crystal  symmetry  case  method  remark  result
SrZr4Sb2  P42/mnm, no. 136  (301) surface plane  ML-r2SCAN  -  γ_surf 1.1 J m-2
amorphous B22.1Al10.1Hf6.6O61.3  -  -  ML-r2SCAN  a learned potential made the glass  static dielectric constant 6.9
amorphous Al21.8Si10.5P4O63.7  -  -  ML-r2SCAN+rVV10  a learned potential made the glass  formation energy E_f -3.0 eV atom⁻¹
Cs3Cu2AlSn2S8  P422, no. 89  (100) surface plane  ML-r2SCAN  -  γ_surf 0.2 J m-2